ML-r2SCAN with HSE06's shift predicts that amorphous germanium boron phosphorus oxide (Ge<sub>0.62</sub>B<sub>0.22</sub>P<sub>0.16</sub>O<sub>1.97</sub>) (remark: a learned potential made the glass; this method failed a lab check) has a predicted Tauc gap of 5.35 eV.